Surrogate-model predictions for materials that may not exist.

Crystal & Space group & Case & Functional & Result \\
\hline
Y2Cs2SiS6 & C2/m, No. 12 & - & ML-r²SCAN+rVV10 & estimated band gap in the presence of spin-orbit coupling 2.41 eV \\
Ti2CF & R-3m & - & ML-r²SCAN & Young's modulus 156 GPa \\
SrEu2ZnGe2Au6 & I-4m2, No. 119 & - & ML-r²SCAN & electronic DOS at the Fermi energy 0.535 per eV per atom \\
Ni4Hf3Si4 & Immm, No. 71 & - & ML-r²SCAN & stiffness coefficient c33 376 GPa \\
FeSbO3 & P21/c & at 300 K & ML-r²SCAN+U & wavenumber below which vibrational modes carry 50% of the heat current 41.8 cm-1 \\
Ti2MnMgO6 & R3, No. 146 & - & ML-r²SCAN+U shifted to the HSE06 gap & n∞ 2.18 \\
BiTl3Sb2Se6 & C2/m, No. 12 & - & ML-r²SCAN shifted to the HSE06 gap+SOC & birefringence Δn at 589 nm 0.147 \\
Pd12CdZn2Se & P4/mmm, No. 123 & - & ML-r²SCAN & electronic density of states at the Fermi level N(EF) 0.95 per eV per atom \\